amorphous Al31.7B10.6Si1.8O34.2N21.8 by ML-r²SCAN (remark: a learned potential made the glass) -> static dielectric constant 8.2
amorphous gallium-nickel-niobium (54 at.% Ga, 26 at.% Ni and 20 at.% Nb) by ML-r²SCAN (remark: a learned potential made the glass) -> static dielectric constant 17.3
amorphous Sc31.5Zn7Sn2.5O59.1 by ML-r²SCAN (remark: a learned potential made the glass) -> static dielectric constant 19.1
amorphous Mg54Ti46 oxide by ML-r²SCAN (remark: a learned potential made the glass) -> static dielectric constant 18.7
amorphous Si21.7Mg8.8Y5.3Al2.3O58.1N3.7 by ML-r²SCAN (remark: a learned potential made the glass) -> static dielectric constant 7.8
amorphous Zr79Te14Ga7 oxide by ML-r²SCAN (remark: a learned potential made the glass) -> static dielectric constant 21.6
amorphous Al36Bi4O60 by ML-r²SCAN (remark: a learned potential made the glass) -> static dielectric constant 10.0
amorphous B19.2Zn15.9Sn6.7O58.2 by ML-r²SCAN (remark: a learned potential made the glass) -> static dielectric constant 9.2
amorphous Si28.2Sr4.6Al2.5O64.7 by ML-r²SCAN (remark: a learned potential made the glass) -> static dielectric constant 5.35
amorphous germanium-arsenic-antimony-tellurium (34 at.% Ge, 20 at.% As, 6 at.% Sb and 40 at.% Te) by ML-r²SCAN (remark: a learned potential made the glass) -> static dielectric constant 26.8
amorphous Si52Al18B17Co13 oxide by ML-r²SCAN (remark: a learned potential made the glass) -> static dielectric constant 4.76
amorphous zirconium-iron-hydrogen (52 at.% Zr, 34 at.% Fe and 14 at.% H, density 2.476 g/cm³) by ML-r²SCAN (remark: a learned potential made the glass) -> static dielectric constant 16.9
amorphous W12.2Ge7.3Ga7.3Sn3.7O69.5 by ML-r²SCAN (remark: a learned potential made the glass) -> static dielectric constant 8.6
amorphous Ta18.6Al5.5Hf4.2Sr4.2O67.4 by ML-r²SCAN (remark: a learned potential made the glass) -> static dielectric constant 15.6
amorphous Hf13.4La10.9Zr10.9O64.9 by ML-r²SCAN (remark: a learned potential made the glass) -> static dielectric constant 22.6
amorphous Al58Si28Hf14 oxide by ML-r²SCAN (remark: a learned potential made the glass) -> static dielectric constant 8.2
amorphous magnesium-gallium-tellurium (31 at.% Mg, 27 at.% Ga and 42 at.% Te) by ML-r²SCAN (remark: a learned potential made the glass) -> static dielectric constant 15.3
amorphous Zn20.5Sn12.4Zr7.2O59.8 by ML-r²SCAN (remark: a learned potential made the glass) -> static dielectric constant 16.2
amorphous Zr24Nb8O68 by ML-r²SCAN (remark: a learned potential made the glass) -> static dielectric constant 24.2
amorphous boron-tellurium (22 at.% B and 78 at.% Te) by ML-r²SCAN (remark: a learned potential made the glass) -> static dielectric constant 22.4
amorphous Ta44Ti32Nb13Si11 oxide by ML-r²SCAN (remark: a learned potential made the glass) -> static dielectric constant 19.1
amorphous Ti75Y25 oxide by ML-r²SCAN (remark: a learned potential made the glass) -> static dielectric constant 27.9
amorphous Te14.5B10.8Ta8.4O66.3 by ML-r²SCAN (remark: a learned potential made the glass) -> static dielectric constant 15.5
amorphous N41W33Hf26 oxide by ML-r²SCAN (remark: a learned potential made the glass) -> static dielectric constant 10.5
amorphous In81Ga16Ge3 oxide by ML-r²SCAN (remark: a learned potential made the glass) -> static dielectric constant 15.4
amorphous Al17.3Y13.9Hf7.3O61.5 by ML-r²SCAN (remark: a learned potential made the glass) -> static dielectric constant 14.4
amorphous Ge29Se45Te26 by ML-r²SCAN (remark: a learned potential made the glass) -> static dielectric constant 12.3
amorphous Zn16.5Sn15.3In8.5O59.8 by ML-r²SCAN (remark: a learned potential made the glass) -> static dielectric constant 15.0
amorphous Hf25.2In9.8O65 by ML-r²SCAN (remark: a learned potential made the glass) -> static dielectric constant 18.4
amorphous Hf70La23Y7 oxynitride with 5% N by ML-r²SCAN (remark: a learned potential made the glass) -> static dielectric constant 21.0
amorphous cobalt-silicon-carbon-hydrogen (6 at.% Co, 19 at.% Si, 62 at.% C and 13 at.% H, density 2.181 g/cm³) by ML-r²SCAN (remark: a learned potential made the glass) -> static dielectric constant 12.2
amorphous germanium-arsenic-phosphorus-selenium (11 at.% Ge, 19 at.% As, 14 at.% P and 56 at.% Se) by ML-r²SCAN (remark: a learned potential made the glass) -> static dielectric constant 10.2